Surrogate-model predictions for possibly hypothetical materials.

Calculations on YGe on AlGaAs2(110) with ML-r²SCAN yield an interfacial energy of -0.3 J/m2.

With ML-r2SCAN with HSE06's shift, we obtain for amorphous Sn60Al36Nb4 oxide (remark: a learned potential made the glass; this method failed a lab check) a predicted optical band gap (Tauc) of 3.0 eV.

Calculations on the gadolinium tantalate (010) (P2/c)/yttrium scandate (110) (Pnma) interface with ML-r2SCAN+rVV10 (remark: this method failed a lab check) yield a work of separation of 1.6 J/m2.

Calculations on ZnIr$_{3}$Mg$_{2}$ in P6$_{3}$/mmc, no. 194 with ML-r²SCAN yield a predicted bandgap energy of 0.0 eV.

With ML-r²SCAN, we obtain for amorphous SiO$_{2}$/HfO$_{2}$ with a mixed-oxide dipole layer (75% Sc, 25% Gd) (remark: a learned potential made the glass; this method failed a lab check; the HfO2 is largely crystalline) a change in threshold voltage of -0.21 V.

With ML-r2SCAN with hybrid band edges, we obtain for gallium nitride with an Al$_{0.7}$La$_{0.3}$O$_{1.09}$N$_{0.27}$ overlayer (remark: a learned potential made the glass; this method failed a lab check) an electron barrier height of 1.9 eV.

With ML-r2SCAN+rVV10, we obtain for amorphous tin magnesium gallium silicon oxide (Sn$_{0.47}$Mg$_{0.4}$Ga$_{0.07}$Si$_{0.06}$O$_{1.565}$) (remark: a learned potential made the glass) a tensile modulus of 126 GPa.

Calculations on Cs2KPaS4 in P2/m with ML-r2SCAN+rVV10 yield a B$_{0}$ of 32 GPa.

Calculations on the gold (110)/1L α-In$_{2}$Se$_{3}$ (octahedral indium down) junction with ML-r2SCAN+rVV10 yield a work of adhesion W$_{adh}$ for rigid separation of 0.9 J/m2.

With ML-r2SCAN+rVV10 with HSE06 band edges, we obtain for Sn$_\text{Te}$ in ordered Mg$_{0.2}$Cd$_{0.8}$Te in I$\bar{4}$, no. 82 (under the most favorable growth conditions for the defect) (remark: further charges may be stable) a ΔH$_{f}$ (E$_{F}$ = E$_{VBM}$ + E$_{g}$/2) of 1.9 eV.

Calculations on Y$_{9}$Tb$_{3}$Sb$_{6}$As$_{4}$P$_{2}$ in Pmmm, no. 47 with ML-r2SCAN+rVV10 yield an enthalpy of formation of -1.6 eV per atom.

With ML-r²SCAN, we obtain for ScSb3S6 in P6322 (temperature: 300) an average lattice thermal conductivity κ$_{L}$ at 300 K without isotope scattering (Boltzmann transport equation, r2SCAN) of 1.4 W/mK.

Calculations on the Zn$_{2}$Pt$_{3}$Mg(11$\bar{2}$0) surface in P6/mmm, no. 191 with ML-r²SCAN yield a surface energy per unit area of 1.4 J/m2.

With ML-r²SCAN, we obtain for Fe$_{4}$ZrPa in R3m, no. 160 an enthalpy of formation of -0.1 eV per atom.

With ML-r2SCAN+rVV10, we obtain for CuPd (110)/rock salt-structured sodium fluoride (001) (remark: this method failed a lab check) a work of separation of 0.5 J/m2.

With ML-r2SCAN+rVV10, we obtain for a-SiB$_{1.08}$N$_{1.92}$ (2.561 g/cm3) (remark: a learned potential made the glass) a tensile modulus of 204 GPa.

With ML-HSE06 with spin-orbit coupling where it matters, averaged at 300 K, over all directions, we obtain for MnLuCsS$_{3}$ in Cmcm, no. 63 a HSE06 mean hole effective mass m$_{h}$* of 3.0 m_e.

With ML-HSE06 + SOC, we obtain for the junction between AlGaAs (Al content 43.75%) and silicon, pseudomorphic on Si$_{0.5}$Ge$_{0.5}$(001) (remark: this method failed a lab check) a conduction-band offset (Si minus Al$_{0.4375}$Ga$_{0.5625}$As) of -0.7 eV.

Calculations on monolayer PbI2 on Ru(0001) with ML-r2SCAN+rVV10 with HSE06 band edges (remark: this method failed a lab check) yield a barrier height Φ$_{Bn}$ of 0.0 eV.

With ML-r²SCAN, we obtain for SrGe$_{2}$GaSi in P2/m, no. 10 a predicted bandgap energy of 0.0 eV.

With ML-r²SCAN, we obtain for B1 KH a high-frequency dielectric constant of 2.5.

Calculations on the VNi$_{2}$Ga/silicon (001) metal-semiconductor junction, with Er segregation with ML-r2SCAN with HSE06 band edges (remark: this method failed a lab check; 4f levels left out) yield a barrier height Φ$_{Bn}$ of 0.3 eV.

Calculations on the carbon (0001) (P6$_{3}$/mmc)/barium germanate (001) (P2$_{1}$2$_{1}$2$_{1}$) interface with ML-r2SCAN+rVV10 (remark: this method failed a lab check) yield a work of separation of 0.3 J/m2.

Calculations on amorphous Ti-W-Co-Hf alloy (23 at.% W, 21 at.% Co and 21 at.% Hf, balance Ti) with ML-r²SCAN (remark: a learned potential made the glass; the modulus is about 15% above a fully relaxed glass's) yield a tensile modulus of 113 GPa.